# Predictions of a model fitted to DFT for materials that may not exist

- Ag3InGa2Te6 (I-4): ML-r²SCAN+rVV10 mean lattice thermal conductivity with one isotope of each element at 300 K by the Boltzmann equation in r2SCAN 1.22 W/(m K)